W in Pd at 700 K by ML-r2SCAN => free energy of segregation to grain boundaries -0.15 eV
TiMnNiGa (space group F-43m, No. 216) by ML-r2SCAN => plasma frequency 2.03 eV
In0.875Ga0.125As0.125P0.875/GaAsP (P fraction 0.6875) interface on a (001) GaAs substrate by ML-HSE06 + spin-orbit coupling (remark: this method failed a lab check) => hole barrier from the first layer into the second -0.04 eV
InGaBiTe3 (space group Immm, No. 71), (100) slab by ML-RPBE => adsorption energy of H by RPBE 0.38 eV
a-Ge–As–Te–Se (35 at.% Ge, 36 at.% As, 13 at.% Te and 16 at.% Se) by ML-r2SCAN+D3 (remark: a learned potential made the glass) => estimated gap without tail states 1.18 eV
Zn8Sn15GeO40 (space group C2, No. 5) by ML-r2SCAN => estimated band gap 1.90 eV
Ir(111)/fluorite-structured PbF2(111) by ML-r2SCAN+rVV10 (remark: this method failed a lab check) => work of separation 0.82 J/m²
Sr4In(CN2)N3 (space group P21/c, No. 14), (010) slab, from the bulk band edges by ML-HSE06 => ionization potential 2.94 eV
Mg4Ti2Mn6Co3O24 (space group Pccn, No. 56), for T = 300 K by ML-r2SCAN => isotopically pure lattice thermal conductivity 12.4 W/(m K)
OsRe/a-SiO2 gate stack by ML-r2SCAN (remark: a learned potential made the glass; this method failed a lab check) => effective work function 4.43 eV
Fm-3m LiCl(100) on R-3m CsICl2(11-20), fit 2 by ML-r2SCAN+rVV10 (remark: this method failed a lab check) => work of separation 0.17 J/m²
NiAl(110)/andalusite-structured Al2SiO5(101) by ML-r2SCAN+rVV10 with HSE06 band edges => electron barrier 2.74 eV
Ba0.5Pb0.5HfO3/K0.5Na0.5TaO3 interface on a (001) NaNbO3 substrate by an ML model of a dielectric-dependent hybrid + spin-orbit coupling (remark: this method failed a lab check) => hole barrier from the first layer into the second 0.99 eV
β-(Al0.625Ga0.375)2O3/β-(Al0.75Ga0.25)2O3 interface on a (001) β-AlGaO3 substrate by an ML model of a dielectric-dependent hybrid + spin-orbit coupling (remark: this method failed a lab check) => hole barrier from the first layer into the second 0.08 eV
Ca3Y3N5 (space group P-1) by ML-DD-RSH-CAM => estimated band gap 1.74 eV
CdFe4As2O12 (space group Cmce, No. 64) by ML-r2SCAN+U => estimated band gap 2.21 eV